Machine-learning estimates, not calculations

Crystal & Theory & Remark & Work of separation W_sep [J/m^2] \\
\hline
Cmcm KCuO2(010)/R-3m Ge4As2Te7(0001) stack & ML-estimated r2SCAN+rVV10 & - & 0.2 \\
Cmcm ScGe(001)/I4/mmm Pt2Si(101) stack & ML-estimated r2SCAN+rVV10 & - & 2.7 \\
Cmcm YSi(001)/Pmmn Cu3Sn(021) stack & ML-estimated r2SCAN+rVV10 & - & 2.09 \\
P-6m2 ZrTe(10-11) on Pm-3m LaMg(111) & ML-estimated r2SCAN+rVV10 & - & 1.86 \\
P63/mmc Ru(0001)/I4/mmm Hf3Te2(001) stack & ML-estimated r2SCAN+rVV10 & - & 1.53 \\
P63/mmc La(0001)/C2/c Y2SiO5(20-1) stack & ML-estimated r2SCAN+rVV10 & this method failed a lab check: work of separation & 1.43 \\
Fm-3m Co(111)/C2/m MgV2O6(001) stack & ML-estimated r2SCAN+rVV10 & this method failed a lab check: work of separation & 1.38 \\
TiN(001) deposited on Mo2C(101) & ML-estimated r2SCAN+rVV10 & this method has passed no lab check, and failed one on pairs that react & 3.18 \\
P-6m2 LiPd(0001)/R-3c Ga2O3(0001) stack & ML-estimated r2SCAN+rVV10 & this method failed a lab check: work of separation & 2.67 \\
P-62m Pd2Ge(10-10) on Pbam Ti9Se2(010) & ML-estimated r2SCAN+rVV10 & - & 3.06 \\
Fm-3m Rh(100)/C2/m Nb6C5(021) stack & ML-estimated r2SCAN+rVV10 & - & 4.16 \\
P4/mmm NbRu(111) on C2/m Ni3Sn4(001) & ML-estimated r2SCAN+rVV10 & - & 3.47 \\